# Estimates from a network trained on simulations for materials that may not exist

1. Co2TaIn (P4/mmm): ML-DFT-r2SCAN plasma frequency ωp 3.1 eV
2. Ca2PaZrAs4 (P2/m): ML-DFT-r2SCAN plasma frequency ωp 2.7 eV
3. Ni2MnGa (P4/mmm): ML-DFT-r2SCAN plasma frequency ωp 5.4 eV
4. Sn6Zr2Ca6As11 (Imm2): ML-r2SCAN+rVV10 plasma frequency ωp 2.7 eV
5. La7Al (Fm-3m): ML-DFT-r2SCAN plasma frequency ωp 3.3 eV
6. Pt2SnCo18Hf2Y4 (Cmc21): ML-DFT-r2SCAN plasma frequency ωp 2.2 eV
7. PtCuZn4 (C2/m): ML-DFT-r2SCAN plasma frequency ωp 7.7 eV
8. In2Mg3Sr (C2/m): ML-DFT-r2SCAN plasma frequency ωp 3.6 eV
9. ZnCo4Ge6 (C2): ML-DFT-r2SCAN plasma frequency ωp 2.4 eV
10. Cr4GeSiC2 (P-6m2): ML-DFT-r2SCAN plasma frequency ωp 2.9 eV
11. CuCaSi2 (Pnma): ML-DFT-r2SCAN plasma frequency ωp 3.4 eV
12. Ni3W2P (R-3m): ML-DFT-r2SCAN plasma frequency ωp 3.4 eV